ML-r²SCAN predicts that La3Y4Se [#123] has a tensile modulus of 65 GPa.